# Approximate values from a learned model for real and hypothetical materials

1. In0.0625Al0.75Ga0.1875N/Al0.75Ga0.25N on GaN(0001): ML-HSE06 + spin-orbit coupling (remark: this method failed a lab check) conduction-band edge of the second layer above that of the first layer 0.23 eV
2. Al0.0625Ga0.9375As0.5625Sb0.4375/In0.75Al0.0625Ga0.1875As on GaAs(001): ML-HSE06 + spin-orbit coupling (remark: this method failed a lab check) conduction-band edge of the second layer above that of the first layer -0.64 eV
3. In0.0625Al0.875Ga0.0625N/GaN on GaN(0001): ML-HSE06 + spin-orbit coupling (remark: this method failed a lab check) conduction-band edge of the second layer above that of the first layer -0.89 eV
4. In0.3125Al0.3125Ga0.375As0.625Sb0.375/In0.9375Al0.0625As0.875P0.125 heterostructure on a (110) GaSb substrate: ML-HSE06 + spin-orbit coupling (remark: this method failed a lab check) conduction-band edge of the second layer above that of the first layer -0.42 eV
5. In0.25Ga0.75As0.3125P0.6875/Al0.875Ga0.125As0.3125P0.6875 heterostructure on a (001) In0.1875Ga0.8125As substrate: ML-HSE06 + spin-orbit coupling (remark: this method failed a lab check) conduction-band edge of the second layer above that of the first layer -0.20 eV
6. InAs/Zn0.25Cd0.3125Mg0.4375Se on InAs(001): ML-HSE06 + spin-orbit coupling (remark: this method failed a lab check) conduction-band edge of the second layer above that of the first layer 0.84 eV
7. In0.25Al0.25Ga0.5As/Cd0.625Mg0.375Se heterostructure on a (110) GaAs substrate: ML-HSE06 + spin-orbit coupling (remark: this method failed a lab check) conduction-band edge of the second layer above that of the first layer -0.37 eV
8. In0.0625Al0.3125Ga0.625N/In0.125Al0.625Ga0.25N heterostructure on a (0001) AlN substrate: ML-HSE06 + spin-orbit coupling (remark: this method failed a lab check) conduction-band edge of the second layer above that of the first layer 0.12 eV
9. GaAs0.8125Sb0.1875/Al0.75Ga0.25As heterostructure on a (001) GaSb substrate: ML-HSE06 + spin-orbit coupling (remark: this method failed a lab check) conduction-band edge of the second layer above that of the first layer 0.56 eV
10. GaAs0.125Sb0.875/ZnS0.375Te0.625 on Ge(001): ML-HSE06 + spin-orbit coupling (remark: this method failed a lab check) conduction-band edge of the second layer above that of the first layer 0.19 eV
11. CdTe/Hg0.375Cd0.625S0.3125Te0.6875 heterostructure on a (001) CdTe substrate: ML-HSE06 + spin-orbit coupling (remark: this method failed a lab check) conduction-band edge of the second layer above that of the first layer -0.71 eV
12. GaAs0.3125Sb0.6875/CdS0.75Te0.25 heterostructure on a (110) MgS0.1875Se0.8125 substrate: ML-HSE06 + spin-orbit coupling (remark: this method failed a lab check) conduction-band edge of the second layer above that of the first layer -0.49 eV
13. CdS0.4375Se0.5625/In0.0625Ga0.9375As0.3125Sb0.6875 heterostructure on a (001) GaSb substrate: ML-HSE06 + spin-orbit coupling (remark: this method failed a lab check) conduction-band edge of the second layer above that of the first layer 0.24 eV
14. In0.5Ga0.5As/Al0.3125Ga0.6875As0.8125P0.1875 on ZnSe0.5Te0.5(110): ML-HSE06 + spin-orbit coupling (remark: this method failed a lab check) conduction-band edge of the second layer above that of the first layer 0.38 eV
15. In0.4375Ga0.5625As0.1875P0.8125/GaAs0.6875P0.3125 heterostructure on a (001) GaAs substrate: ML-HSE06 + spin-orbit coupling (remark: this method failed a lab check) conduction-band edge of the second layer above that of the first layer 0.07 eV
16. In0.1875Ga0.8125Sb/Al0.125Ga0.875Sb heterostructure on a (110) GaSb substrate: ML-HSE06 + spin-orbit coupling (remark: this method failed a lab check) conduction-band edge of the second layer above that of the first layer 0.14 eV